Estimated by a model fitted to DFT

| formula | method | remark | work of separation [J/m²] |
|---|---|---|---|
| Fm-3m YP(100)/I4/mcm Co2B(101) interface | surrogate r2SCAN+rVV10 | - | 2.57 |
| P21/m Pt6Si5(001) on Pbcn MgTe2O5(010) | surrogate r2SCAN+rVV10 | this method failed a lab check: work of separation | 1.25 |
| Cmcm CrB(010)/I4/m Ga2Te5(121) interface | surrogate r2SCAN+rVV10 | this method failed a lab check: work of separation | 2.76 |
| I4/mmm Mn2Au(001)/Fm-3m NaBr(100) interface | surrogate r2SCAN+rVV10 | this method failed a lab check: work of separation | 0.46 |
| Fm-3m Ca(111)/Fm-3m Li2Te(111) interface | surrogate r2SCAN+rVV10 | this method failed a lab check: work of separation | 0.56 |
| R-3m PtCoO2(01-12)/Fm-3m ThN(111) interface | surrogate r2SCAN+rVV10 | - | 4.55 |
| Cmcm Zr3AlN(001)/Fm-3m KCl(100) interface | surrogate r2SCAN+rVV10 | this method failed a lab check: work of separation | 0.46 |
| Cmcm ZrGe2(010) on F-43m ZrCoBi(100) | surrogate r2SCAN+rVV10 | this method failed a lab check: work of separation | 2.91 |
| Pnma Ni2Si(101)/Pm-3m SmRh(111) interface | surrogate r2SCAN+rVV10 | - | 3.47 |
| Cmcm ZrGe2(021)/P4/mmm TiAl(101) interface | surrogate r2SCAN+rVV10 | - | 2.81 |
| Pm-3m PrHg(111)/P63/mcm Nb5N6(0001) interface | surrogate r2SCAN+rVV10 | - | 3.03 |
| Fd-3m YNi2(111)/Pa-3 RuSe2(100) interface | surrogate r2SCAN+rVV10 | this method failed a lab check: work of separation | 2.73 |
| Pm-3m LuMg(111)/Pbcn Mo2C(010) interface | surrogate r2SCAN+rVV10 | - | 4.06 |
| Cmcm NiB(110) on Pa-3 PdAs2(110) | surrogate r2SCAN+rVV10 | - | 2.15 |
| Pm-3m SrHg(111)/P63mc MoN(11-20) interface | surrogate r2SCAN+rVV10 | - | 2.24 |
| Fm-3m ScB12(111)/P63/mmc Er(0001) interface | surrogate r2SCAN+rVV10 | - | 5.02 |
| Fd-3m YRh2(100) on P6/mmm LaCu2(10-11) | surrogate r2SCAN+rVV10 | - | 2.89 |
| Fm-3m Mg2Sn(111)/Cmc21 Zn2PN3(100) interface | surrogate r2SCAN+rVV10 | - | 1.11 |
| Fd-3m Fe3O4(100)/Pm-3m Ti3AlN(110) interface | surrogate r2SCAN+rVV10 | - | 4.1 |
| Al3Sc(111) deposited on lithium metasilicate-type Li2SiO3(100) | surrogate r2SCAN+rVV10 | this method failed a lab check: a work of adhesion's change between two substrates | 0.67 |
| P-3m1 PtSe2(0001)/I4/mmm Mn2Au(001) interface | surrogate r2SCAN+rVV10 | - | 1.75 |
| P41212 SiO2(100)/P3121 AlAsO4(01-12) interface | surrogate r2SCAN+rVV10 | - | 2.59 |
| Pm-3m ErMg(100) on C2/m TaSb2(10-1) | surrogate r2SCAN+rVV10 | - | 2.52 |
| P42/n Hf3Ge(100)/Pm-3m TbMg(100) interface | surrogate r2SCAN+rVV10 | - | 2.96 |
| I4/mcm Ta2B(001)/P63/m PrBr3(10-11) interface | surrogate r2SCAN+rVV10 | this method failed a lab check: work of separation | 1.13 |
| P-3m1 HfTe2(0001)/P63/mmc ScAl3C3(0001) interface | surrogate r2SCAN+rVV10 | this method failed a lab check: work of separation | 1.26 |
| P63/mmc Tc(0001)/P63/mmc Ru2B3(10-11) interface | surrogate r2SCAN+rVV10 | - | 4.9 |
| R-3m Sb(0001) on P63/m Si3N4(0001) | surrogate r2SCAN+rVV10 | this method failed a lab check: work of separation | 1.25 |
| Ce(111) deposited on rock salt-type KCl(001) | surrogate r2SCAN+rVV10 | this method failed a lab check: a work of adhesion's change between two substrates | 0.48 |
| Sc(0001) deposited on tugarinovite-type MoO2(100) | surrogate r2SCAN+rVV10 | this method has passed no lab check, and failed one on pairs that react | 3.81 |
| Fm-3m NiSi2(110)/R-3m PdCoO2(01-12) interface | surrogate r2SCAN+rVV10 | - | 2.07 |
| Fm-3m HfC(100)/Pm-3m ScPt(110) interface | surrogate r2SCAN+rVV10 | - | 2.06 |